ML estimates for known or invented materials.

Compound & Space group & System & Theory & Remark & Result \\
\hline
Ti₃Nb₃Al₆Ir₅Pd₃ & P4/mmm & - & ML-r2SCAN & - & resistivity times mean free path 22 ×10⁻¹⁶ Ω m² \\
Im-3m Na(110) on Pm-3m HfRu(100) & - & - & ML-r²SCAN+rVV10 & - & contact potential -1.3 eV \\
AgGe & Pnma & - & ML-r2SCAN & - & interband ε2 (2 eV) 26 \\
titanium germanide (TiGe₃) & C2/c & - & ML-r2SCAN & - & interband ε2 (1.25 eV) 34 \\
Ca3PdAl & Pm-3m & - & ML-r2SCAN & - & sunlight absorbed by an opaque piece 37 % \\
barium zirconium tungsten oxide (Ba₈Zr₇WO₂₄) & Pm3̄m & at 300 kelvin & ML-r2SCAN & - & frequency below which heat is carried (50%) 82 cm-1 \\
CaSnN2 & Pna21 & - & ML-r²SCAN shifted to the HSE06 gap & - & onset of direct absorption at 1 per μm 2.6 eV \\
samarium silver tin sulfide (Sm₃AgSnS₇) & P6₃ & - & ML-r2SCAN & - & electron Frohlich coupling 1.7 \\
potassium beryllium fluoride (K₂BeF₄) & Pnma & - & ML-r²SCAN+SOC & - & valence spin splitting 0.0 meV \\
BaCeGe₃P₂N₄ & P2₁/c & - & ML-r2SCAN & - & electronic polarisability 33 Å³ per formula unit \\
rock salt-type NbC(001) covered by Pd(001) & - & - & ML-r²SCAN+rVV10 & this method failed a lab check & contact angle 57 degrees \\
Sr₃La₂Si₃Pd₆W & P4/mmm & - & ML-r2SCAN & - & Debye temperature 243 K \\
Ba₁₁In₃RuRh₆O₃₂ & P3̄m1 & - & ML-r2SCAN & - & elastic constant (C33) 232 GPa \\
intermetallic TiNiIrRh & Pmmm & (111) surface plane & ML-r2SCAN & - & tensile surface stress averaged over directions 2.2 N/m \\
CsNa3Tc4F32 & Pna21 & - & ML-HSE06 & - & estimated band gap with spin-orbit coupling 3.1 eV \\
yttrium iridium palladium germanide (Y₂IrPd₃Ge₄) & P4̄m2 & - & ML-r2SCAN & - & colour CIELAB (L*) 77 \\
MnGaRhO6 & P42nm & - & ML-r2SCAN & - & largest atomic moment 2.4 μB \\
sodium aluminum oxide (NaAl₂O₃) & P2₁/m & - & ML-r²SCAN+U & - & estimated least direct gap slope with log volume -6.5 eV \\
Hf4NbCo5 & P4/mmm & - & ML-r2SCAN & - & interband ε2 (0.75 eV) 26 \\
intermetallic ZrCuAu₂Ga₂ & Im3̄m & - & ML-r2SCAN & - & cohesive energy with spin-orbit coupling 4.0 eV/atom \\
strontium yttrium tantalum oxide (Sr₂YTaO₆) & I4/m & at 300 kelvin & ML-r²SCAN+rVV10 & - & lattice thermal diffusivity 1.0 mm²/s \\
silver zinc bromide (Ag₂Zn₃Br₈) & C2/m & - & ML-HSE06 & - & birefringence 0.05 \\
C₄₉-TiSi₂–β-Ga₂O₃(2̄01) interface & - & - & ML-r²SCAN with HSE06 band edges & this method failed a lab check & hole barrier 4.5 eV \\
K₂Mg₇Cd₂Sn₄As₁₀N₂ & P2₁/c & - & ML-r²SCAN+rVV10 & - & elastic constant (C66) 25 GPa \\